Surrogate-model predictions

Task: estimate the estimated r2SCAN+rVV10 result for hexagonal GaN(11-20) with a monoclinic Ni3Sn4(100) overlayer (remark: this method failed a lab check: work of separation).
Answer: ideal work of separation 1.86 J/m^2

Q: What does estimated r2SCAN+rVV10 give for cubic SrTiO3(110) with an orthorhombic Pb3O4(100) overlayer?
A: The ideal work of separation is 1.18 J/m^2.

Q: What does estimated r2SCAN+rVV10 give for Pt3Sn(111) in contact with O-ended PtCoO2(0001) (remark: this method has passed no lab check, and failed one on pairs that react)?
A: The ideal work of separation is 2.72 J/m^2.

Task: estimate the estimated r2SCAN+rVV10 result for cubic PaAs(100) with a monoclinic Sr2Ru3O10(10-1) overlayer.
Answer: ideal work of separation 4.99 J/m^2

Task: estimate the estimated r2SCAN+rVV10 result for TiO2(112) (I41/amd) with a cubic YPt2(100) overlayer (remark: this method failed a lab check: work of separation).
Answer: ideal work of separation 2.24 J/m^2

Task: estimate the estimated r2SCAN+rVV10 result for P63/mmc C(0001) on Pna21 CdP2(110) (remark: this method failed a lab check: work of separation).
Answer: ideal work of separation 0.28 J/m^2

Task: estimate the estimated r2SCAN+rVV10 result for cubic ScAs(100) with a trigonal SiTe2(0001) overlayer.
Answer: ideal work of separation 0.52 J/m^2

Q: What does estimated r2SCAN+rVV10 give for orthorhombic SrBi2Ta2O9(110) with a hexagonal Zr(0001) overlayer (remark: this method failed a lab check: work of separation)?
A: The ideal work of separation is 3.36 J/m^2.

Task: estimate the estimated r2SCAN+rVV10 result for tetragonal LaCuOS(102) with a rhombohedral NaYS2(10-14) overlayer.
Answer: ideal work of separation 1.06 J/m^2

Task: estimate the estimated r2SCAN+rVV10 result for tetragonal TiAl3(112) with a monoclinic Hf2Te(001) overlayer.
Answer: ideal work of separation 1.63 J/m^2

Task: estimate the estimated r2SCAN+rVV10 result for cubic ThRh3(111) with a cubic Al(110) overlayer.
Answer: ideal work of separation 3.62 J/m^2

Q: What does estimated r2SCAN+rVV10 give for orthorhombic BaSi2O5(100) with an orthorhombic ThSe2(101) overlayer?
A: The ideal work of separation is 0.22 J/m^2.

Task: estimate the estimated r2SCAN+rVV10 result for Cmcm Zr3AlN(010) on Fm-3m Ag(111).
Answer: ideal work of separation 2.91 J/m^2

Q: What does estimated r2SCAN+rVV10 give for cubic VRh3(110) with a cubic PtIn2(110) overlayer?
A: The ideal work of separation is 3.44 J/m^2.

Task: estimate the estimated r2SCAN+rVV10 result for tetragonal IrO2(110) with a cubic TmIn3(110) overlayer.
Answer: ideal work of separation 3.62 J/m^2

Q: What does estimated r2SCAN+rVV10 give for cubic InSb(111)A with a hexagonal NbSi2(0001) overlayer (remark: this method failed a lab check: work of separation)?
A: The ideal work of separation is 1.63 J/m^2.